Surrogate-model predictions

Crystal	Functional	Remark	Result
cubic holmium monotelluride (100)/rhombohedral gallium oxide (10-11) stack	ML-predicted r²SCAN+rVV10	this method failed a lab check: work of separation	ideal work of separation (W_sep) 1.8 J m-2
R-3m MgCN2(01-12) on P4/nmm LaCuOSe(101)	ML-predicted r²SCAN+rVV10	-	ideal work of separation (W_sep) 0.6 J m-2
fcc palladium(111)/β-Ta2N(10-10) stack	ML-predicted r²SCAN+rVV10	-	ideal work of separation (W_sep) 4.7 J m-2
hexagonal manganese antimonide (10-10)/tetragonal SrTiN2(001) stack	ML-predicted r²SCAN+rVV10	this method failed a lab check: work of separation	ideal work of separation (W_sep) 0.6 J m-2
Fd-3m LiGa(110) on Imma Zn2SnO4(010) [spinel (110)]	ML-predicted r²SCAN+rVV10	this method failed a lab check: work of separation	ideal work of separation (W_sep) 2.6 J m-2
lithium(110)/tungsten monoboride (110)	ML-predicted r²SCAN+rVV10	this method has passed no lab check, and failed one on pairs that react	separation work 2.5 J m-2
Pnnm Pd2B(010) on F-43m TaRuSb(100)	ML-predicted r²SCAN+rVV10	this method failed a lab check: work of separation	ideal work of separation (W_sep) 2.6 J m-2
cubic PmPo(100)/orthorhombic Nb5B6(010) stack	ML-predicted r²SCAN+rVV10	-	ideal work of separation (W_sep) 2.6 J m-2
ZrSi2-type hafnium digermanide (001)/cubic Cu3Au(100) stack	ML-predicted r²SCAN+rVV10	-	ideal work of separation (W_sep) 2.8 J m-2
tetragonal InGaSb2(100) [zincblende (110)]/cubic HfPdSn(100) stack	ML-predicted r²SCAN+rVV10	-	ideal work of separation (W_sep) 1.6 J m-2
tetragonal manganese aluminum (001)/cubic lead selenide (110) stack	ML-predicted r²SCAN+rVV10	this method failed a lab check: work of separation	ideal work of separation (W_sep) 1.5 J m-2
Pm-3n W(100) on P63/mmc Tm(10-10)	ML-predicted r²SCAN+rVV10	-	ideal work of separation (W_sep) 3.9 J m-2
orthorhombic AuSn4(010)/L10 platinum manganese (001) stack	ML-predicted r²SCAN+rVV10	-	ideal work of separation (W_sep) 2.8 J m-2
rhombohedral bismuth(01-12)/cubic NbRuSb(110) stack	ML-predicted r²SCAN+rVV10	this method failed a lab check: work of separation	ideal work of separation (W_sep) 1.6 J m-2
orthorhombic Pd3S(001)/hexagonal Ti2AlC(0001) stack	ML-predicted r²SCAN+rVV10	-	ideal work of separation (W_sep) 4.4 J m-2
orthorhombic magnesium heptaboride (001)/rhombohedral nickel chloride (0001) stack	ML-predicted r²SCAN+rVV10	-	ideal work of separation (W_sep) 0.4 J m-2